Estimates, from a fitted model

For each compound: ML-estimated room-temperature thermal conductivity [W m⁻¹ K⁻¹]; ML-estimated enthalpy of formation ΔH_f [eV/atom]; ML-estimated atomic volume [Å^3]; ML-estimated bulk modulus [GPa]
Hf3Ni3Pd0.25Sb3.75 2.72 -0.68 18.6 124
Na9Ag2GaSe7 0.87 -1.1 24 28.9
Co$_{2}$Si$_{2}$O$_{7}$ 7.4 -2.2 10.4 117
CaBe$_{2}$Sb$_{2}$ 7.3 -0.43 22 57
Cd$_{4}$GdAl$_{3}$O$_{10}$ 2.47 -2.5 12.5 148
NaHg$_{2}$F$_{3}$ 1.00 -1.8 16.7 38.8
Ca$_{0.08}$Sr$_{0.92}$F$_{2}$ 4.37 -4.2 16.0 71
CrAuS0.8Te3.2 1.36 -0.27 25 42.5
YMgH$_{3}$SO$_{7}$ 1.81 -2.2 10.0 69
Fe$_{2}$GdO$_{12}$P$_{3}$ 3.74 -2.6 12.1 95
Ge$_{3}$As$_{4}$ 5.1 -0.07 23 46.7
Ca$_{0.72}$Sr$_{0.28}$F$_{2}$ 4.09 -4.2 14.2 77
CoSbSeCl$_{2}$ 1.16 -0.66 23 31.1
RuPtAs$_{6}$ 5.5 -0.38 19.0 135
DyScTe$_{3}$ (Pnma, #62) 0.97 -1.5 30 48.2
BiSbS$_{3}$ 0.79 -0.31 25 34.2
Mg2Si0.9Ge0.1 (Fm-3m) 4.65 -0.24 21 55
Zr$_{0.87}$B$_{0.13}$O$_{1.926}$ 3.58 -3.7 11.3 204
CuBiOCl$_{2}$ 0.79 -1.0 18.9 51
Na3FeVMoO7 (P21/m) 1.86 -2.1 12.5 69
Sm$_{2}$TiO$_{5}$ 3.04 -3.7 14.2 137
Au$_{3}$SnP$_{7}$ (P2$_{1}$/m, #11) 3.03 -0.13 19.3 92
RbAg$_{5}$Te$_{3}$ 0.193 -0.34 27 34.6
GaCu (P42/ncm) 63 -0.13 14.1 106
CuBiSeCl$_{2}$ 0.82 -0.69 23 41.2
Ca$_{4}$InB$_{3}$O$_{10}$ 2.38 -3.0 12.0 100
Cd$_{2}$Sn 37.8 -0.01 26 45.9
VPtAs 3.60 -0.51 15.2 171
Ge0.1Sn0.9Se2 2.43 -0.40 27 27.1
Sr$_{9}$Al$_{4}$GaAs$_{3}$P$_{8}$ 1.43 -1.1 25 53
Ca$_{2}$ZnSb$_{2}$ 1.44 -0.9 28 43.0
MnTi$_{2}$S$_{5}$ 1.89 -1.4 18.6 56